1. Mg2 N3 Nb1 in C2/c, No. 15, S substituting for N, growth conditions giving the lowest defect formation energy: ML-r2SCAN with HSE06 band edges (remark: further charges may be stable) charge-state +1 formation energy (EF at the VB maximum) 0.92 eV
2. Al2 Ba1 O14 P4 in P-1, No. 2, Cl substituting for O, growth conditions giving the lowest defect formation energy: ML-r2SCAN with HSE06 band edges (remark: further charges may be stable) charge-state +1 formation energy (EF at the VB maximum) -1.45 eV
3. F6 Li1 Sb1 in R-3, No. 148, H in an interstitial position, growth conditions giving the lowest defect formation energy: ML-r2SCAN with HSE06 band edges (remark: further charges may be stable) charge-state +1 formation energy (EF at the VB maximum) -3.73 eV
4. Al1 Ba1 Ga1 Te4 in P4/nbm, No. 125, I substituting for Te, growth conditions giving the lowest defect formation energy: ML-r2SCAN+rVV10 with HSE06 band edges (remark: further charges may be stable) charge-state +1 formation energy (EF at the VB maximum) -0.19 eV
5. O6 Sc1 Y3 in Ia-3, No. 206, vacant Y site, growth conditions giving the lowest defect formation energy: ML-r2SCAN with HSE06 band edges (remark: further charges may be stable) charge-state +1 formation energy (EF at the VB maximum) 4.86 eV
6. O7 Sc1 V1 W1 in R-3m, No. 166, vacant O site, growth conditions giving the lowest defect formation energy: ML-r2SCAN with HSE06 band edges (remark: further charges may be stable) charge-state +1 formation energy (EF at the VB maximum) -0.68 eV
7. Be2 Ge1 P4 Si1 in I-4, No. 82, O substituting for P, growth conditions giving the lowest defect formation energy: ML-r2SCAN with HSE06 band edges (remark: further charges may be stable) charge-state +1 formation energy (EF at the VB maximum) 2.64 eV
8. Cd1 Te2 Zn1 in P3m1, No. 156, F substituting for Te, growth conditions giving the lowest defect formation energy: ML-r2SCAN+rVV10 with HSE06 band edges (remark: further charges may be stable) charge-state +1 formation energy (EF at the VB maximum) 0.57 eV
9. Ba1 Mg1 O2 in Cmcm, No. 63, Cl substituting for O, growth conditions giving the lowest defect formation energy: ML-r2SCAN with HSE06 band edges (remark: further charges may be stable) charge-state +1 formation energy (EF at the VB maximum) -1.82 eV
10. Fe1 Sb1 Se1 in P2_1/c, No. 14, As substituting for Se, growth conditions giving the lowest defect formation energy: ML-r2SCAN with HSE06 band edges (remark: further charges may be stable) charge-state +1 formation energy (EF at the VB maximum) 0.13 eV
11. MgBe3O4 in Cm, Cl on O's site, in the growth that favours it most: ML-r2SCAN with HSE06 band edges (remark: further charges may be stable) charge-state +1 formation energy (EF at the VB maximum) -2.34 eV
12. Hg1 S1 in F-43m, No. 216, Br substituting for S, growth conditions giving the lowest defect formation energy: ML-r2SCAN with HSE06 band edges (remark: further charges may be stable) charge-state +1 formation energy (EF at the VB maximum) -0.42 eV
13. B1 Cu1 Se2 in I-42d, No. 122, H in an interstitial position, growth conditions giving the lowest defect formation energy: ML-r2SCAN with HSE06 band edges (remark: further charges may be stable) charge-state +1 formation energy (EF at the VB maximum) 1.46 eV
14. Hf1 Mo2 O8 in P2_13, No. 198, H in an interstitial position, growth conditions giving the lowest defect formation energy: ML-r2SCAN with HSE06 band edges (remark: further charges may be stable) charge-state +1 formation energy (EF at the VB maximum) -2.62 eV
15. Bi2Mo3O12 in P21/c, Cl on O's site, in the growth that favours it most: ML-r2SCAN with HSE06 band edges (remark: further charges may be stable) charge-state +1 formation energy (EF at the VB maximum) -1.36 eV
16. Al1 B1 P2 in R3m, No. 160, P interstitial, growth conditions giving the lowest defect formation energy: ML-r2SCAN with HSE06 band edges (remark: further charges may be stable) charge-state +1 formation energy (EF at the VB maximum) 3.60 eV
17. K3Ag3As2 in R-3m, O on As's site, in the growth that favours it most: ML-r2SCAN+rVV10 with HSE06 band edges (remark: further charges may be stable) charge-state +1 formation energy (EF at the VB maximum) 1.20 eV
18. Al4 Ge1 Se7 in Pc, No. 7, Se-on-Ge antisite, growth conditions giving the lowest defect formation energy: ML-r2SCAN+rVV10 with HSE06 band edges (remark: further charges may be stable) charge-state +1 formation energy (EF at the VB maximum) 1.35 eV
19. Ga1 O4 P1 in I-4, No. 82, C substituting for O, growth conditions giving the lowest defect formation energy: ML-r2SCAN with HSE06 band edges (remark: further charges may be stable) charge-state +1 formation energy (EF at the VB maximum) 1.72 eV
20. Ge1 S3 Sn1 in P2_1/c, No. 14, H in an interstitial position, growth conditions giving the lowest defect formation energy: ML-r2SCAN+rVV10 with HSE06 band edges (remark: further charges may be stable) charge-state +1 formation energy (EF at the VB maximum) 0.34 eV
21. Nb2 O4 Sr1 in Pbcm, No. 57, H in an interstitial position, growth conditions giving the lowest defect formation energy: ML-r2SCAN with HSE06 band edges (remark: further charges may be stable) charge-state +1 formation energy (EF at the VB maximum) 1.33 eV
22. Mg1 S4 Zn3 in P-43m, No. 215, Ni substituting for Mg, growth conditions giving the lowest defect formation energy: ML-r2SCAN with HSE06 band edges (remark: further charges may be stable) charge-state +1 formation energy (EF at the VB maximum) -0.23 eV
23. Pb5Ta4O15 in P-3m1, O vacancy, in the growth that favours it most: ML-r2SCAN with HSE06 band edges (remark: further charges may be stable) charge-state +1 formation energy (EF at the VB maximum) -0.40 eV
24. Mg3 Te4 Zn1 in P-43m, No. 215, Tm substituting for Zn, growth conditions giving the lowest defect formation energy: ML-r2SCAN+rVV10 with HSE06 band edges (remark: further charges may be stable) charge-state +1 formation energy (EF at the VB maximum) -0.48 eV
25. O2 Sr1 Zn1 in Pnma, No. 62, Cu substituting for O, growth conditions giving the lowest defect formation energy: ML-r2SCAN with HSE06 band edges (remark: further charges may be stable) charge-state +1 formation energy (EF at the VB maximum) 0.23 eV
26. tetragonal Ba2MgSi2O7, Mn substituting for Mg, growth conditions giving the lowest defect formation energy: ML-r2SCAN with HSE06 band edges (remark: further charges may be stable) charge-state +1 formation energy (EF at the VB maximum) -2.56 eV
27. AgBiS2 in Pnma, interstitial S, in the growth that favours it most: ML-r2SCAN+rVV10 with HSE06 band edges (remark: further charges may be stable) charge-state +1 formation energy (EF at the VB maximum) 0.75 eV
28. Ag4 S7 Si2 Sr1 in Cc, No. 9, H in an interstitial position, growth conditions giving the lowest defect formation energy: ML-r2SCAN with HSE06 band edges (remark: further charges may be stable) charge-state +1 formation energy (EF at the VB maximum) 0.71 eV
29. Ag3 Ca5 Gd3 O4 Te7 in Fmm2, No. 42, vacant O site, growth conditions giving the lowest defect formation energy: ML-r2SCAN+rVV10 with HSE06 band edges (remark: further charges may be stable) charge-state +1 formation energy (EF at the VB maximum) 1.64 eV
30. S1 Te1 Zn2 in P-4m2, No. 115, vacant Zn site, growth conditions giving the lowest defect formation energy: ML-r2SCAN with HSE06 band edges (remark: further charges may be stable) charge-state +1 formation energy (EF at the VB maximum) 2.41 eV
31. C8H7NO6 in P2_1/m, No. 11, Al substituting for H, growth conditions giving the lowest defect formation energy: ML-r2SCAN with HSE06 band edges (remark: further charges may be stable) charge-state +1 formation energy (EF at the VB maximum) 1.66 eV
32. N3 Nb1 Sr2 in C2/c, No. 15, H in an interstitial position, growth conditions giving the lowest defect formation energy: ML-r2SCAN with HSE06 band edges (remark: further charges may be stable) charge-state +1 formation energy (EF at the VB maximum) -1.14 eV